Task: estimate the ML-DFT-r2SCAN result for trigonal AlMo2Ge3 [P3212, No. 153].
Answer: bulk modulus 183 GPa

Q: What does ML-DFT-r2SCAN give for rhombohedral InZnMg12La2Ba [R3, No. 146]?
A: The bulk modulus is 37.8 GPa.

Q: What does ML-DFT-r2SCAN give for monoclinic PtLa2O5 [P21, No. 4]?
A: The bulk modulus is 121 GPa.

Task: estimate the ML-DFT-r2SCAN result for hexagonal WH2 [P63mc, No. 186].
Answer: bulk modulus 219 GPa

Task: estimate the ML-DFT-r2SCAN result for tetragonal Ti4Ba4O11 [P4/mmm, No. 123].
Answer: bulk modulus 153 GPa

Task: estimate the ML-r2SCAN+rVV10 result for triclinic C32H30N6O6V2 [P-1, No. 2].
Answer: bulk modulus 15.0 GPa

Task: estimate the ML-r2SCAN+rVV10 result for trigonal ScCaNaCl6 [P-31c, No. 163].
Answer: bulk modulus 24.1 GPa

Q: What does ML-DFT-r2SCAN give for orthorhombic Os17Zr54 [Immm, No. 71]?
A: The bulk modulus is 134 GPa.

Task: estimate the ML-DFT-r2SCAN result for tetragonal SnRh5Y4 [P4/mmm, No. 123].
Answer: bulk modulus 124 GPa

Task: estimate the ML-DFT-r2SCAN result for monoclinic Mo2Sn3Re3C8 [P2/c, No. 13].
Answer: bulk modulus 196 GPa

Task: estimate the ML-DFT-r2SCAN result for tetragonal GaPdLaGe2 [I-4m2, No. 119].
Answer: bulk modulus 95 GPa

Task: estimate the ML-r2SCAN+rVV10 result for orthorhombic VTe3 [C2221, No. 20].
Answer: bulk modulus 27.9 GPa